Neural-network predictions.

compound; method; remark; result
monolayer MoTe2 on Nb2CS2; ML-r²SCAN+rVV10; -; W_ad (unrelaxed) 0.36 J m⁻²
Sc₃Nb on Al₂O₃, interfacial oxygen 4.5 nm⁻²; ML-r2SCAN meta-GGA; "a learned potential made the glass; this method failed a lab check"; effective workfunction Φ_eff 3.33 eV